Rough figures, taken from calculations and perturbed at random

monoclinic HfO2, Y on Hf's site next to a vacancy of O by approximate HSE06 => binding energy (positive if they attract) (Y_Hf(-1) + v_O(+2) → Y_Hf–v_O(+1)) 0.83 eV